ML-HSE06 + spin-orbit coupling predicts that the InAs<sub>1−x</sub>P<sub>x</sub> (x = 0.4375)/In<sub>0.1875</sub>Al<sub>0.8125</sub>As<sub>0.75</sub>Sb<sub>0.25</sub> interface, pseudomorphic on Zn<sub>0.375</sub>Cd<sub>0.625</sub>Se(001) (remark: this method failed a lab check) has a valence band offset ΔE<sub>v</sub> (positive if lower in the second layer) of 0.0 eV.

ML-HSE06 + spin-orbit coupling predicts that the In<sub>x</sub>Ga<sub>1−x</sub>As (x = 0.5)/Al<sub>0.4375</sub>Ga<sub>0.5625</sub>As<sub>0.375</sub>P<sub>0.625</sub> interface, pseudomorphic on GaAs(110) (remark: this method failed a lab check) has a valence band offset ΔE<sub>v</sub> (positive if lower in the second layer) of 0.7 eV.

ML-HSE06 + spin-orbit coupling gives the GaP<sub>1−x</sub>Sb<sub>x</sub> (x = 0.3125)/GaAs<sub>1−x</sub>P<sub>x</sub> (x = 0.8125) interface, pseudomorphic on GaAs<sub>0.0625</sub>P<sub>0.9375</sub>(001) (remark: this method failed a lab check) a valence band offset ΔE<sub>v</sub> (positive if lower in the second layer) of 0.8 eV.

ML-HSE06 + spin-orbit coupling gives the InAs<sub>1−x</sub>P<sub>x</sub> (x = 0.8125)/In<sub>0.125</sub>Al<sub>0.75</sub>Ga<sub>0.125</sub>P<sub>0.8125</sub>Sb<sub>0.1875</sub> interface, pseudomorphic on GaAs(001) (remark: this method failed a lab check) a valence band offset ΔE<sub>v</sub> (positive if lower in the second layer) of 0.2 eV.

ML-HSE06 + spin-orbit coupling gives AlAs0.75Sb0.25/In0.4375Al0.1875Ga0.375As on InP(001) (remark: this method failed a lab check) a valence band offset ΔE<sub>v</sub> (positive if lower in the second layer) of -0.1 eV.

ML-HSE06 + spin-orbit coupling predicts that the AlAs<sub>1−x</sub>Sb<sub>x</sub> (x = 0.0625)/ZnS<sub>0.3125</sub>Se<sub>0.4375</sub>Te<sub>0.25</sub> interface, pseudomorphic on ZnSe(001) (remark: this method failed a lab check) has a valence band offset ΔE<sub>v</sub> (positive if lower in the second layer) of 0.3 eV.

ML-HSE06 + spin-orbit coupling gives the In<sub>x</sub>Al<sub>1−x</sub>As (x = 0.5)/AlAs<sub>1−x</sub>Sb<sub>x</sub> (x = 0.75) interface, pseudomorphic on AlAs<sub>0.125</sub>Sb<sub>0.875</sub>(001) (remark: this method failed a lab check) a valence band offset ΔE<sub>v</sub> (positive if lower in the second layer) of -0.2 eV.

ML-HSE06 + spin-orbit coupling gives the InAs<sub>1−x</sub>Sb<sub>x</sub> (x = 0.25)/In<sub>x</sub>Al<sub>1−x</sub>As (x = 0.5625) interface, pseudomorphic on GaSb(001) (remark: this method failed a lab check) a valence band offset ΔE<sub>v</sub> (positive if lower in the second layer) of 0.4 eV.

ML-HSE06 + spin-orbit coupling gives the Al<sub>x</sub>Ga<sub>1−x</sub>As (x = 0.5625)/Si<sub>1−x</sub>Ge<sub>x</sub> (x = 0.3125) interface, pseudomorphic on Si(110) (remark: this method failed a lab check) a valence band offset ΔE<sub>v</sub> (positive if lower in the second layer) of -0.1 eV.

ML-HSE06 + spin-orbit coupling gives the In<sub>0.5</sub>Ga<sub>0.5</sub>As<sub>0.4375</sub>Sb<sub>0.5625</sub>/CdSe interface, pseudomorphic on InAs(001) (remark: this method failed a lab check) a valence band offset ΔE<sub>v</sub> (positive if lower in the second layer) of 1.2 eV.

ML-HSE06 + spin-orbit coupling gives the InAs/In<sub>0.5</sub>Al<sub>0.3125</sub>Ga<sub>0.1875</sub>As interface, pseudomorphic on InP(001) (remark: this method failed a lab check) a valence band offset ΔE<sub>v</sub> (positive if lower in the second layer) of 0.3 eV.

ML-HSE06 + spin-orbit coupling predicts that the Si<sub>1−x</sub>Ge<sub>x</sub> (x = 0.09375)/AlAs interface, pseudomorphic on ZnS<sub>0.5</sub>Se<sub>0.5</sub>(110) (remark: this method failed a lab check) has a valence band offset ΔE<sub>v</sub> (positive if lower in the second layer) of 0.4 eV.

ML-HSE06 + spin-orbit coupling predicts that the Al<sub>0.5</sub>Ga<sub>0.5</sub>As<sub>0.3125</sub>P<sub>0.6875</sub>/Al<sub>x</sub>Ga<sub>1−x</sub>P (x = 0.0625) interface, pseudomorphic on GaAs(001) (remark: this method failed a lab check) has a valence band offset ΔE<sub>v</sub> (positive if lower in the second layer) of -0.2 eV.

ML-HSE06 + spin-orbit coupling gives the GaAs/Al<sub>x</sub>Ga<sub>1−x</sub>As (x = 0.6875) interface, pseudomorphic on GaSb(001) (remark: this method failed a lab check) a valence band offset ΔE<sub>v</sub> (positive if lower in the second layer) of 0.4 eV.

ML-HSE06 + spin-orbit coupling predicts that the Si<sub>1−x</sub>Ge<sub>x</sub> (x = 0.53125)/Ge interface, pseudomorphic on Si<sub>0.75</sub>Ge<sub>0.25</sub>(001) (remark: this method failed a lab check) has a valence band offset ΔE<sub>v</sub> (positive if lower in the second layer) of -0.5 eV.

ML-HSE06 + spin-orbit coupling predicts that In0.1875Ga0.8125As0.5625P0.4375/GaAs0.375P0.625 on GaAs(001) (remark: this method failed a lab check) has a valence band offset ΔE<sub>v</sub> (positive if lower in the second layer) of 0.0 eV.

ML-HSE06 + spin-orbit coupling gives the Zn<sub>x</sub>Cd<sub>1−x</sub>Se (x = 0.1875)/In<sub>0.8125</sub>Ga<sub>0.1875</sub>As<sub>0.5</sub>P<sub>0.5</sub> interface, pseudomorphic on InP(001) (remark: this method failed a lab check) a valence band offset ΔE<sub>v</sub> (positive if lower in the second layer) of -0.5 eV.

ML-HSE06 + spin-orbit coupling gives the In<sub>x</sub>Al<sub>1−x</sub>N (x = 0.125)/Mg<sub>x</sub>Zn<sub>1−x</sub>O (x = 0.1875) interface, pseudomorphic on GaN(0001) (remark: this method failed a lab check) a valence band offset ΔE<sub>v</sub> (positive if lower in the second layer) of -0.4 eV.

ML-HSE06 + spin-orbit coupling predicts that the In<sub>0.375</sub>Ga<sub>0.625</sub>As<sub>0.125</sub>Sb<sub>0.875</sub>/Hg<sub>0.4375</sub>Cd<sub>0.1875</sub>Mg<sub>0.375</sub>Se interface, pseudomorphic on GaSb(110) (remark: this method failed a lab check) has a valence band offset ΔE<sub>v</sub> (positive if lower in the second layer) of 1.4 eV.

ML-HSE06 + spin-orbit coupling predicts that Hg0.25Cd0.6875Mg0.0625Te/In0.125Al0.875Sb on InP(001) (remark: this method failed a lab check) has a valence band offset ΔE<sub>v</sub> (positive if lower in the second layer) of -0.2 eV.

ML-HSE06 + spin-orbit coupling gives the Sn/GaP interface, pseudomorphic on GaAs(001) (remark: this method failed a lab check) a valence band offset ΔE<sub>v</sub> (positive if lower in the second layer) of 0.9 eV.

ML-HSE06 + spin-orbit coupling predicts that Al0.1875Ga0.8125N/In0.1875Ga0.8125N on ZnO(10−10) (remark: this method failed a lab check) has a valence band offset ΔE<sub>v</sub> (positive if lower in the second layer) of -0.2 eV.

ML-HSE06 + spin-orbit coupling gives In0.25Ga0.75Sb/GaAs0.125Sb0.875 on InP(001) (remark: this method failed a lab check) a valence band offset ΔE<sub>v</sub> (positive if lower in the second layer) of 0.2 eV.

ML-HSE06 + spin-orbit coupling gives the In<sub>x</sub>Al<sub>1−x</sub>As (x = 0.75)/In<sub>0.5625</sub>Al<sub>0.1875</sub>Ga<sub>0.25</sub>As interface, pseudomorphic on GaAs(001) (remark: this method failed a lab check) a valence band offset ΔE<sub>v</sub> (positive if lower in the second layer) of 0.0 eV.

ML-HSE06 + spin-orbit coupling gives In0.8125Al0.1875As/GaAs0.8125P0.1875 on GaAs(001) (remark: this method failed a lab check) a valence band offset ΔE<sub>v</sub> (positive if lower in the second layer) of 0.2 eV.

ML-HSE06 + spin-orbit coupling predicts that the Si<sub>0.6875</sub>Ge<sub>0.1875</sub>Sn<sub>0.125</sub>/Al<sub>x</sub>Ga<sub>1−x</sub>As (x = 0.3125) interface, pseudomorphic on Si<sub>0.25</sub>Ge<sub>0.75</sub>(001) (remark: this method failed a lab check) has a valence band offset ΔE<sub>v</sub> (positive if lower in the second layer) of 0.4 eV.

ML-HSE06 + spin-orbit coupling predicts that the In<sub>0.125</sub>Ga<sub>0.875</sub>As<sub>0.8125</sub>Sb<sub>0.1875</sub>/Zn<sub>x</sub>Cd<sub>1−x</sub>Se (x = 0.3125) interface, pseudomorphic on InP(001) (remark: this method failed a lab check) has a valence band offset ΔE<sub>v</sub> (positive if lower in the second layer) of 1.0 eV.

ML-HSE06 + spin-orbit coupling gives the In<sub>0.0625</sub>Al<sub>0.3125</sub>Ga<sub>0.625</sub>As/Hg<sub>0.25</sub>Zn<sub>0.625</sub>Cd<sub>0.125</sub>S<sub>0.5</sub>Te<sub>0.5</sub> interface, pseudomorphic on CdSe<sub>0.6875</sub>Te<sub>0.3125</sub>(110) (remark: this method failed a lab check) a valence band offset ΔE<sub>v</sub> (positive if lower in the second layer) of 0.4 eV.

ML-HSE06 + spin-orbit coupling gives the GaP/InAs<sub>1−x</sub>P<sub>x</sub> (x = 0.375) interface, pseudomorphic on InP(001) (remark: this method failed a lab check) a valence band offset ΔE<sub>v</sub> (positive if lower in the second layer) of 0.0 eV.

ML-HSE06 + spin-orbit coupling gives the In<sub>0.0625</sub>Al<sub>0.1875</sub>Ga<sub>0.75</sub>N/Al<sub>x</sub>Ga<sub>1−x</sub>N (x = 0.3125) interface, pseudomorphic on GaN(10−10) (remark: this method failed a lab check) a valence band offset ΔE<sub>v</sub> (positive if lower in the second layer) of 0.1 eV.

ML-HSE06 + spin-orbit coupling predicts that the Hg<sub>0.0625</sub>Mg<sub>0.9375</sub>S<sub>0.375</sub>Se<sub>0.625</sub>/Hg<sub>0.0625</sub>Cd<sub>0.375</sub>Mg<sub>0.5625</sub>S<sub>0.875</sub>Te<sub>0.125</sub> interface, pseudomorphic on MgSe<sub>0.875</sub>Te<sub>0.125</sub>(001) (remark: this method failed a lab check) has a valence band offset ΔE<sub>v</sub> (positive if lower in the second layer) of -0.4 eV.

ML-HSE06 + spin-orbit coupling predicts that In0.4375Ga0.5625As/In0.4375Al0.5625As0.625P0.375 on AlP0.8125Sb0.1875(001) (remark: this method failed a lab check) has a valence band offset ΔE<sub>v</sub> (positive if lower in the second layer) of 0.5 eV.